These calculated values have been blurred a little, so none is exact.

For Bi in place of P at the interface of In0.5Al0.5P on In0.5Ga0.5P(001) (1.55×10¹⁴ per cm²), approximate DFT-r2SCAN gives the E_rel (P site, In₀.₅Al₀.₅P interior, main interface site = 0) as about 0.15 eV.
[approximate DFT-r2SCAN] The complex binding energy (isolated defects minus complex) for (Ge_Al–Hf_Al)⁰ formed from Ge_Al⁻¹ + Hf_Al⁺¹ for Ge on Al's site next to Hf on Al's site in α-Al2O3 (R-3c) is about 1.5 eV.
System: Brᵢ diffusion in zinc(II) oxide (ZnO) (P6₃mc, wurtzite, q = -1); functional: approximate DFT-HSE06; Em (3D): 0.9 eV.
For reference, the approximate DFT-r2SCAN segregation energy from bulk Si₀.₇₅Ge₀.₂₅ for Mg in place of Ge or Si at the interface of Si on Si0.75Ge0.25(001) (0.83×10¹⁴ per cm²) (remark: the alloy is an ordered stand-in) is 0.0 eV.
We consider I4/mmm OsAl₂(001) with a P4̄m2 AlInP₂(112) [zincblende (110)] overlayer, for which the approximate r2SCAN+rVV10 with HSE06 band edges ΔEc (AlInP₂ relative to OsAl₂) is 0.95 eV.
What does approximate DFT-HSE06 give for the highest saddle-point energy for solute jumps of the chlorine–vacancy pair moving on the oxygen sublattice in germania (GeO₂) (P3₁21, α-quartz, q = +1)? about 4.4 eV.
For reference, the approximate r2SCAN+rVV10 with HSE06 band edges electron injection barrier for P6₃/mmc BN(0001) covered by I4/mmm Y₂BiO₂(103) (remark: this method failed a lab check: a barrier's change between two metals on one substrate) is about 2.0 eV.
With approximate DFT-HSE06, the complex binding energy (isolated defects minus complex) for (Al_Ga–Nᵢ)⁺³ formed from Al_Ga⁰ + Nᵢ⁺³ for Al on Ga's site next to interstitial N in wurtzite GaN (P63mc) is 0.86 eV.
The approximate DFT-r2SCAN prediction for the rigid work of separation of the largely disordered Ir₃La/amorphous HfO₂ interface, interfacial oxygen 4.5 nm⁻² (remark: a learned potential made the glass) is 3.2 J/m².
If you need the rigid work of separation for the TcZr/amorphous ZrO₂ interface (remark: a learned potential made the glass), approximate DFT-r2SCAN gives 4.42 J/m².
The value we adopt for the approximate DFT-r2SCAN diffusional activation energy of the zinc–vacancy pair moving on the rhodium sublattice in rhodium metal (Rh) (Fm3̄m, fcc) is about 3.01 eV.
With approximate DFT-r2SCAN, the E(Ge site, 1st atomic layer of Ge) − E(main interface site) for substitutional Zn on the Ge site at the GaAs/Ge(001) interface (1.55×10¹⁴ per cm²) is about -0.01 eV.
At the approximate DFT-HSE06 level, the complex binding energy (isolated defects minus complex) for neutral pair from neutral constituents for the complex formed by a gallium dopant on a magnesium site and hydrogen at an interstitial site (Ga_Mg–Hᵢ) in rock salt magnesia is about 3.25 eV.
